Rough figures, taken from calculations and perturbed at random.

We report the approximate hybrid DFT (HSE06) binding energy (positive if they attract) (Fermi level at the valence band's top) for a defect pair of oxygen-site fluorine and oxygen-site fluorine in InGaZnO4 (IGZO) (P2/m, atomically ordered alloy) as -0.51 eV.
What does approximate r²SCAN (VASP, relaxed) give for the shift of the electron barrier of B_Ge on the film side of the a-Ti0.50(Si,Ge)0.50/Si0.5Ge0.5 contact (sample 1, site 1, neighbors: 1 Ti + 3 Ge + 1 Si)? 0.31 eV.
The approximate hybrid DFT (HSE06) data give the transition level below conduction band (+1/0) for Fe on Ga's site next to P on N's site in wurtzite GaN (P63mc) as about 2.1 eV.
The approximate hybrid DFT (HSE06) functional places the metastable transition level below conduction band (-1/-2) for a defect pair of zirconium-site aluminum and zirconium-site aluminum in monoclinic zirconium oxide at about 4.41 eV.
For the valence offset (film less substrate) for R-3m Ca2AsI (10-14) deposited on F-43m gallium antimonide (110), the approximate r²SCAN+rVV10 with HSE06 band edges value is -1.10 eV.
When F on O's site next to N on O's site in ZrSiO4 (I41/amd) is treated with approximate hybrid DFT (HSE06), the binding energy (positive if they attract) (between neutral defects) is about 3.7 eV.
This section concerns oxygen-site nitrogen in cubic yttrium(III) oxide (Ia-3), whose transition level above valence band (+4/+2) in approximate hybrid DFT (HSE06) is about 1.3 eV.
The energy relative to the main interface site (in place of N, in the fourth atomic layer of GaN) obtained with approximate DFT (r2SCAN) for Se in place of N at the interface of AlN on GaN(0001) (2.85×10¹⁴ per cm²) is about 0.03 eV.
